Task: estimate the ML-r2SCAN with HSE06 band edges result for a palladium hydride contact on gallium antimonide (001) (remark: this method failed a lab check).
Answer: n-type Schottky barrier height 0.35 eV

Q: What does ML-r2SCAN with HSE06 band edges give for Rh2P on Si(111), with segregated Pd (remark: this method failed a lab check)?
A: The n-type Schottky barrier height is 0.56 eV.